{"formula": "cubic Rb₂PbCl₆ (110) on top of TiO₂ (100) (P4₂/mnm), lattice match 3", "xc": "ML-r2SCAN+rVV10 with HSE06 band edges", "valence band offset of Rb₂PbCl₆ with respect to TiO₂ [eV]": -0.5}
{"formula": "Ba₆Sn₇S₂₀", "sg": "C2/c", "xc": "ML-r2SCAN+rVV10", "effective mass of a hole (m*h) [m_e]": 4}
{"formula": "GaAsP (31.25% P)/ZnMgSe (31.25% Zn), coherently strained to (001)-oriented InSb", "xc": "ML-HSE06 with spin–orbit coupling", "remark": "this method failed a lab check", "valence band offset of GaAs₀.₆₈₇₅P₀.₃₁₂₅ with respect to Zn₀.₃₁₂₅Mg₀.₆₈₇₅Se [eV]": 1.4}
{"formula": "amorphous Si₂₇.₈B₁₁.₄O₃₇.₁N₂₃.₇", "xc": "ML-r2SCAN with HSE06's shift", "remark": "a learned potential made the glass; this method failed a lab check", "predicted optical band gap (Tauc) [eV]": 5.3}
{"formula": "Pm-3m CoGa(110) on R-3m TlBiS2(0001)", "xc": "ML-r2SCAN+rVV10 with HSE06 band edges", "remark": "this method failed a lab check", "barrier height ΦBn [eV]": -0.1}
{"formula": "Zr2Pd2InSb", "sg": "I-42d", "case": "(101) surface, from the bulk band edges", "xc": "ML-DFT-HSE06", "valence band maximum below the vacuum level [eV]": 4.2}
{"formula": "Cu (001)/IrSi (010) (MnP structure)", "xc": "ML-r2SCAN+rVV10", "remark": "this method failed a lab check", "reversible work per unit area to separate the interface into two free surfaces [J/m²]": 3.5}
{"formula": "(0001) InGd₄N₃ surface", "sg": "P6₃/mmc", "xc": "ML-RPBE", "DFT-RPBE adsorption energy E_ads of O [eV]": -3.0}